Machine-learning estimates, not calculations

## Fddd InOF(011) on F-43m ErAuSn(110)
ML-predicted r2SCAN+rVV10 results
work of separation: 2.1 J/m²

## Fm-3m Co2FeAl (111) on a Pbcn Mo2C (010) substrate
ML-predicted r2SCAN+rVV10 results
work of separation: 5.1 J/m²